Values estimated by a neural network for real and hypothetical materials (not simulated directly):

Calculations on W₂S₅ [C2/c] with ML-r2SCAN yield an incompressibility of 32.7 GPa.